Values estimated by a neural network for known or invented materials

1. Fm-3m NaBr(110) on P21/c NdSe2(100), fit 2: ML-r²SCAN+rVV10 with HSE06 band edges (remark: 4f levels left out) band offset VBM(NaBr) − VBM(NdSe$_2$) -2.7 eV
2. R-3 YI3(0001) on P42/mnm TiO2(100): ML-r²SCAN+rVV10 with HSE06 band edges band offset VBM(YI$_3$) − VBM(TiO$_2$) 1.6 eV
3. SnO$_2$(100) (P4$_2$/mnm)/LaAlO$_3$(01-12) (R-3c) stack: ML-r²SCAN+rVV10 with HSE06 band edges band offset VBM(SnO$_2$) − VBM(LaAlO$_3$) -1.1 eV
4. Fm-3m Cs2TeBr6(100) on Fm-3m HfO2(111): ML-r²SCAN+rVV10 with HSE06 band edges band offset VBM(Cs$_2$TeBr$_6$) − VBM(HfO$_2$) 1.5 eV